- BiAlO3/SrTiO3 on SrTiO3(001): an ML model of a dielectric-dependent hybrid with spin–orbit coupling (remark: this method failed a lab check) conduction band offset ΔE_c (positive if lower in BiAlO3) 0.34 eV
- AgScCr2O8 (#164): ML-r²SCAN enthalpy of formation -2.07 eV per atom